| Formula | Space group | Functional | Result |
|---|---|---|---|
| triclinic LaY$_6$Zn$_6$BiO$_{19}$ | P$\bar{1}$, no. 2 | ML-DFT-HSE06 | electronic permittivity 4.13 |
| tetragonal TlGaSi$_2$O$_6$ | I4$_1$/a, no. 88 | ML-DFT-HSE06 | electronic permittivity 2.76 |
| KNaTeO3 | P-3 | ML-r²SCAN and HSE06 | electronic permittivity 2.72 |
| MgCoV4O12 | P1 | ML-DFT-HSE06 | electronic permittivity 3.94 |
| monoclinic Ag$_8$ZnSc$_6$TiS$_{16}$ | P2/m, no. 10 | ML-DFT-r2SCAN | electronic permittivity by r2SCAN 9.5 |
| Sc4Ta2O11 | P-1 | ML-DFT-r2SCAN | electronic permittivity 4.80 |
| monoclinic YScTa$_2$Ge$_4$O$_{16}$ | P2$_1$, no. 4 | ML-DFT-HSE06 | electronic permittivity 3.63 |
| rhombohedral La$_{12}$GaSn$_2$VO$_{24}$ | R$\bar{3}$, no. 148 | ML-DFT-r2SCAN | electronic permittivity 4.73 |